Fr4Zn3F10(001) surface [Cmce], from the bulk band edges
functional: ML-DFT (r2SCAN)
ionization potential: 6.68 eV

Y3CaO5(OH)3(101) surface [P21/m], from the bulk band edges
functional: ML-r2SCAN+U
ionization potential: 5.44 eV

KAuPuSe3 [Cmcm], (130) surface, from the bulk band edges
functional: ML-hybrid DFT (HSE06)
ionization potential: 5.08 eV

ErSF(100) surface [P4/nmm], from the bulk band edges
functional: ML-DFT (r2SCAN)
remark: 4f levels left out
ionization potential: 5.92 eV

Sr2YFe3O8(101) surface [P4/mmm], from the bulk band edges
functional: ML-hybrid DFT (HSE06)
ionization potential: 4.77 eV

Ca4Mg2InBH16(10-10) surface [P-3m1], from the bulk band edges
functional: ML-DFT (r2SCAN)
ionization potential: 3.76 eV

Ba6Te3SeS2 [C2/m], (10-1) surface, from the bulk band edges
functional: ML-hybrid DFT (HSE06)
ionization potential: 4.71 eV

GdAlO3(001) surface [Pnma], from the bulk band edges
functional: ML-hybrid DFT (HSE06)
ionization potential: 7.49 eV

Ag2TlSbSe4 [Pmn21], (230) surface, from the bulk band edges
functional: ML-DFT (r2SCAN)
ionization potential: 5.28 eV

NiIn2Se4(112) surface [C2/m], from the bulk band edges
functional: ML-DFT (r2SCAN)
ionization potential: 5.50 eV

SrPbZnWO6(211) surface [I-4], from the bulk band edges
functional: ML-DFT (r2SCAN)
ionization potential: 6.23 eV

Ca3Al2Te6(001) surface [I4/mmm], from the bulk band edges
functional: ML-hybrid DFT (HSE06)
ionization potential: 5.00 eV

C12H12CuN2O6 [Cc], (115) surface, from the bulk band edges
functional: ML-DFT (r2SCAN)
ionization potential: 5.68 eV

CaZrTa2SiO8(1-10) surface [P-1], from the bulk band edges
functional: ML-DFT (r2SCAN)
ionization potential: 3.93 eV

Ca3Ge2B6O16(010) surface [P-1], from the bulk band edges
functional: ML-hybrid DFT (HSE06)
ionization potential: 7.79 eV

ScNb3(PO4)6(20-25) surface [R3], from the bulk band edges
functional: ML-DFT (r2SCAN)
ionization potential: 9.12 eV